Estimates, from a fitted model

For each compound: ML-estimated temperature of fusion [K]; ML-estimated enthalpy of formation [eV/atom]; ML-estimated hardness [GPa]; ML-estimated thermal conductivity [W m⁻¹ K⁻¹]; ML-estimated linear expansion coefficient [10⁻⁶/K]
BrO2: 354 0.04 1.79 3.2 42.3
Zr3Cl: 1687 -0.88 3.89 6.6 10.2
ZrBr2.48Cl0.62: 792 -1.71 1.43 1.2 28.3
Rb3Ca6LaAs2Cl12: 1149 -2.34 1.64 1.2 23.4
AgS3: 632 -0.04 1.17 0.77 20.1
HfTl2I6: 878 -0.91 0.63 0.41 28.7
EuIn2Mg2: 1068 -0.39 2.03 23 19.8
SmLaO3: 2512 -3.78 6.3 2.1 10.2
cubic Rb3PrBr6 (Fm-3m): 996 -2.12 0.367 0.63 33.6
Tm26Co8Pb9: 1380 -0.54 3.67 1.5 11.9
cesium metaphosphate (CsPO3): 981 -2.58 2.21 1.5 28.4
Ca3ReTe2Cl18: 569 -1.39 1.04 0.75 27.0
YFe: 1405 -0.05 2.45 11 12.8
hexagonal CrGa2 (P6/mmm): 1073 -0.12 3.42 12 19.3
CsPd2Br3: 741 -0.90 1.02 1.3 33.7
Hf2P: 2560 -1.11 10.5 15 8.5